Properties predicted by machine learning for known or invented materials (not calculations):

We ran ML-DD-RSH-CAM on the N_i defect in orthorhombic CuP4N7 [Pmn2_1] (remark: further charges may be stable) and found that its acceptor ionization energy (0/−) is 3.18 eV.